Surrogate-model predictions

Compound, Theory, Remark, Result
P63/mmc Ru(0001) on Cmcm InPO4(001), ML-r2SCAN+rVV10, this method failed a lab check: work of separation, interface separation energy 1.66 J/m²
Pnnm Pd2B(010) on I4/mmm SnF4(001), ML-r2SCAN+rVV10, this method failed a lab check: work of separation, interface separation energy 0.54 J/m²
P-6m2 MoC(10-10) on R-3m B(11-20), ML-r2SCAN+rVV10, this method failed a lab check: work of separation, interface separation energy 3.85 J/m²
P-3m1 TiS2(0001) on I-42d CuPN2(100), ML-r2SCAN+rVV10, -, interface separation energy 0.73 J/m²
MgCu2-type HfMo2 (100)/cubic LiCl (100), ML-r2SCAN+rVV10, this method failed a lab check: work of separation, interface separation energy 0.76 J/m²
cubic FeCo (110)/cubic RuSi (100), ML-r2SCAN+rVV10, this method failed a lab check: work of separation, interface separation energy 3.73 J/m²
orthorhombic Cu3Sn (001)/cubic YB6 (110), ML-r2SCAN+rVV10, -, interface separation energy 1.83 J/m²
Cmcm ZrSi(010) on P63/mmc Zr(10-10), ML-r2SCAN+rVV10, -, interface separation energy 3.55 J/m²
I4/m Ga2Te5(100) on Fm-3m SrF2(111), ML-r2SCAN+rVV10, -, interface separation energy 0.21 J/m²
rhombohedral IrF3 (01-12)/orthorhombic SrCO3 (101), ML-r2SCAN+rVV10, -, interface separation energy 1.35 J/m²
anosovite-type Ta3N5 (001)/trigonal SiO2 (10-10), ML-r2SCAN+rVV10, -, interface separation energy 2.93 J/m²
Pt (111) coating on tetragonal zirconia-type ZrO2 (101), ML-r2SCAN+rVV10, this method failed a lab check: a work of adhesion's change between two substrates, work of interfacial separation per unit area 1.29 J/m²
P6/mmm BaAg5(0001) on Pm-3m SrMg(111), ML-r2SCAN+rVV10, -, interface separation energy 1.87 J/m²
cubic antiperovskite Sr3BiN (110)/monoclinic ScTaO4 (110), ML-r2SCAN+rVV10, -, interface separation energy 1.28 J/m²
tetragonal Zr5Te4 (100)/CaF2-type NiSi2 (110), ML-r2SCAN+rVV10, -, interface separation energy 1.16 J/m²
P63mc Ru7B3(10-10) on Fm-3m CaO(100), ML-r2SCAN+rVV10, this method failed a lab check: work of separation, interface separation energy 1.45 J/m²